# Surrogate-model predictions (not first-principles results)

film of PdSe$_{2}$(001) on FeP$_{2}$(010)
functional: ML-r2SCAN+rVV10 with HSE06 band edges
valence offset (film less substrate): 1.00 eV

Ge2 Mg2 N1 P3 (C2)
functional: ML-r2SCAN+rVV10
bulk modulus: 85 GPa

glassy Ge$_{16}$Sb$_{30}$Se$_{46}$S$_{8}$ (at.%)
functional: an ML model of a learned potential
density: 4.81 g/cm³

junction between Si$_{1-x}$Ge$_{x}$ (x = 0.5625) and Ge$_{1-x}$Sn$_{x}$ (x = 0.09375) on a (001) Si$_{0.5}$Ge$_{0.5}$ substrate
functional: ML-HSE06 with spin–orbit coupling
remark: this method failed a lab check
hole barrier from the first layer into the second: -0.67 eV

junction between β-(In$_{x}$Ga$_{1-x}$)$_{2}$O$_{3}$ (x = 0.125) and β-Al$_{1.25}$In$_{0.25}$Ga$_{0.5}$O$_{3}$ on a ($\bar{2}$01) β-Al$_{1.5}$Ga$_{0.5}$O$_{3}$ substrate
functional: an ML model of a dielectric-dependent hybrid with spin–orbit coupling
remark: this method failed a lab check
hole barrier from the first layer into the second: 0.27 eV

Ba3 I5 O30 Rh3 Sr2 Tl2 (P$\bar{1}$)
functional: ML-DFT-r2SCAN
shear modulus: 35.1 GPa

Cs2 Pa1 Se3 (Cmcm)
functional: ML-DFT-r2SCAN
bulk modulus: 22.4 GPa

Bi1 Lu2 O6 Y1 (Cc), temperature: 300
functional: ML-DFT-r2SCAN
mean lattice thermal conductivity with one isotope of each element at 300 K by the Boltzmann equation in r2SCAN: 2.93 W/(m K)

KAg2SbS3 (P-1)
functional: ML-DFT-r2SCAN
hole mass: 1.47 m_e

Ca1 F6 Mg2(10$\bar{1}$1) surface (P$\bar{3}$1m)
functional: ML-DFT-r2SCAN
ionization potential: 8.80 eV

Ag1 Bi2 Pd5 (I4/mmm)
functional: ML-DFT-r2SCAN
bulk modulus: 114 GPa

Ru(0001) on KBr(001) (rock salt structure)
functional: ML-r2SCAN+rVV10 with HSE06 band edges
electron barrier: 2.16 eV

Cd1 Ga4 P4 S1(120) surface (I$\bar{4}$)
functional: ML-r2SCAN+rVV10
ionization potential: 5.67 eV

La6HfO12 (R-3), Hf and La on each other's sites, charge: 0
functional: ML-DFT-r2SCAN
energy to exchange two nearby atoms: 0.46 eV

Mn2 Re1 Ru1 W2 (Fm$\bar{3}$m)
functional: ML-DFT-r2SCAN
bulk modulus: 250 GPa

glassy SnO$_{2}$–In$_{2}$O$_{3}$–Ga$_{2}$O$_{3}$ (56.1 mol% SnO$_{2}$, 26.6 mol% In$_{2}$O$_{3}$, 17.3 mol% Ga$_{2}$O$_{3}$)
functional: ML-r2SCAN+rVV10
remark: a learned potential made the glass
density: 6.46 g/cm³

H32 Na2 O16 Pb22 (P$\bar{1}$)
functional: ML-r2SCAN+rVV10
mean electron effective mass: 0.93 electron masses

La(111) deposited on BN(0001) (layered boron nitride structure)
functional: ML-r2SCAN+rVV10 with HSE06 band edges
electron barrier: 1.67 eV

I1 Ni1 O6 Y1 (P312), pair of I_Ni and Ni_I antisite defects, charge: 0
functional: ML-DFT-r2SCAN
energy to exchange two nearby atoms: 4.24 eV

Mg11Ir4Ag9 (Cmmm)
functional: ML-DFT-r2SCAN
plasma frequency: 4.63 eV

ZrSiSe/1L-WS$_{2}$
functional: ML-r2SCAN+rVV10 with HSE06 band edges
remark: this method failed a lab check
electron barrier: 1.16 eV

Cs2NiF6 (Fm-3m)
functional: ML-r2SCAN+U and HSE06
electronic permittivity: 2.26

amorphous Te53Ta35Mo12 oxide
functional: ML-r2SCAN with HSE06's shift
remark: a learned potential made the glass; this method failed a lab check
estimated Tauc gap: 3.70 eV

Ca2 Fe1 O6 Sb1 (I4/m)
functional: ML-DFT-HSE06
electronic permittivity: 4.16

Ca1 Ge2 O3 (Cmcm)
functional: ML-r2SCAN+rVV10
mean lattice thermal conductivity with one isotope of each element at 300 K by the Boltzmann equation in r2SCAN: 6.5 W/(m K)

RuAl(110)/1L-WSe$_{2}$
functional: ML-r2SCAN+rVV10
unrelaxed work of separation: 1.15 J/m²

Cr5 Na1 S8 (Cm)
functional: ML-r2SCAN, without spin-orbit coupling, over all directions
mean electron effective mass: 2.44 electron masses

Ag2 Sr1 Zn4 (I4/mmm)
functional: ML-DFT-r2SCAN
formation energy: -0.15 eV per atom

amorphous Si81La19 oxynitride with 22% N
functional: ML-DFT-r2SCAN
remark: a learned potential made the glass
formation energy: -2.60 eV/atom

Al1 O2 Pd4 Zn1(10$\bar{1}$0) surface (P$\bar{3}$m1)
functional: ML-DFT-r2SCAN
surface energy: 1.30 J/m²

a-Ga$_{0.6}$P$_{0.4}$O$_{1.9}$ deposited on 4H-SiC
functional: ML-r2SCAN with hybrid band edges
remark: a learned potential made the glass; this method failed a lab check
electron barrier: 1.15 eV

glassy Si$_{0.79}$Ti$_{0.21}$O$_{1.825}$N$_{0.117}$
functional: an ML model of a learned potential
density: 2.44 g/cm³